According to ML-DFT-HSE06, K2TeBr6 [P4/mnc] has an estimated band gap of 2.7 eV.